Values estimated by a neural network for materials that may not exist (not first-principles results).

With ML-r2SCAN meta-GGA, we obtain for the Ag<sub>2</sub>BiSbO<sub>6</sub> (100) surface (P222<sub>1</sub>, No. 17) an ionization potential of 5.87 eV.